Surrogate-model predictions

Q: What does ML-predicted r2SCAN+rVV10 give for hexagonal Ru7B3(10-10) with a tetragonal TiAl(001) overlayer?
A: The work of separation is 5.8 J m-2.

Q: What does ML-predicted r2SCAN+rVV10 give for β-Mg2Si(110) with a B27-TiB(001) overlayer (remark: this method failed a lab check: work of separation)?
A: The work of separation is 2.6 J m-2.